Values estimated by a neural network (not first-principles results):

ML-r2SCAN meta-GGA predicts that Al2Zn(BO3)2F2 (#141) (temp. 300 K) has a κL (isotopically pure) of 9 W m⁻¹ K⁻¹.
an ML model of a dielectric-dependent hybrid+SOC gives β-AlGaO3/β-In0.5Ga1.5O3 on β-Al0.5In0.5GaO3(010) (remark: this method failed a lab check) an electron barrier from β-AlGaO3 into β-In0.5Ga1.5O3 of -1.4 eV.
ML-r2SCAN+D3 gives amorphous Ge30Si14Se56 (remark: a learned potential made the glass) a ΔEf of -0.2 eV atom⁻¹.
ML-r2SCAN+rVV10 predicts that Hf3O2S4 (I4/m) has a shear modulus of 39 GPa.